Neural-network predictions for materials that may not exist (not calculations):

Compound	Space group	Theory	Bulk elastic modulus [GPa]
TiMn3	P3m1, no. 156	ML-DFT (r2SCAN)	78
KSc2ZrO2N2	R-3m, no. 166	ML-r2SCAN+rVV10	161
NaNiP3O9	R3	ML-r2SCAN+U	64
Nd5SnBi5	C2/m, no. 12	ML-r2SCAN+rVV10	54
Sc2CrCoSi2N	Cm, no. 8	ML-DFT (r2SCAN)	146
Ta4Si2Pd3Rh	I4/mmm	ML-DFT-PBEsol	230
CaV5O7	P2_1, no. 4	ML-r2SCAN+U	166
TlBi4Se7	C2/m, no. 12	ML-DFT (r2SCAN)	27.6
Sc3Co2In4	P-6, no. 174	ML-r2SCAN+rVV10	89
MnIn6Ga7Ir4Pd4	I4/mmm, no. 139	ML-r2SCAN+rVV10	137
NbFe3Ni9W3C2	R3m, no. 160	ML-DFT (r2SCAN)	247
Rb4OsS4	C2/m, no. 12	ML-DFT (r2SCAN)	19.5
SrScPO	P212121	ML-DFT (r2SCAN)	58
MnTa3O8	Immm, no. 71	ML-DFT (r2SCAN)	210
CsIn3Te6	P-31m, no. 162	ML-r2SCAN+rVV10	17.7
Mn3Tm9O16	Pm, no. 6	ML-r2SCAN+U	145
CaZr2F10	C2/c, no. 15	ML-DFT (r2SCAN)	40.1
AgMgZnYO4	Pc, no. 7	ML-DFT (r2SCAN)	116
Ti12V5Co5MoW	Cmc2_1, no. 36	ML-DFT (r2SCAN)	149
C9H19NO7	P1	ML-DFT (r2SCAN)	18.5
SrIn2SiSeS3	P1, no. 1	ML-DFT (r2SCAN)	24.3
V8Mo	P-31m	ML-DFT (r2SCAN)	171
Cu2NiO3	P2/c	ML-r2SCAN+U	166
YMnCo3B	P6/mmm	ML-DFT (r2SCAN)	149